ML estimates (not simulated directly).

With ML-DFT-r2SCAN, we obtain for Mg2AgGe (Cmcm) a volume of 19.0 Å3/atom.
With ML-r²SCAN+U, we obtain for Li2FeCo2Re3 (I4_1/amd) a volume of 12.8 Å3/atom.
With ML-DFT-r2SCAN, we obtain for CaFeRh2 (P4/mmm) a volume of 16.2 Å3/atom.
With ML-PBE0, we obtain for Hf2NbO6 (P4_2/mnm) a volume of 12.4 Å3/atom.